## P43212 ZnP2(001) on Fm-3m RbBr(100)
ML-r2SCAN+rVV10 results
shortest interatomic distance across the interface: 2.7 angstrom

## Pm-3m HoMg(100) on I-4 Cu2ZnSnSe4(001)
ML-r2SCAN+rVV10 results
shortest interatomic distance across the interface: 2.6 angstrom

## film of Cu2ZnSnS4(100) (I-4) on AgTaF6(102) (P4_2/mcm)
ML-r2SCAN+rVV10 results
shortest interatomic distance across the interface: 2.1 angstrom

## film of SiO2(100) (I-42d) on In4Sn3O12(001) (P-1)
ML-r2SCAN+rVV10 results
shortest interatomic distance across the interface: 1.6 angstrom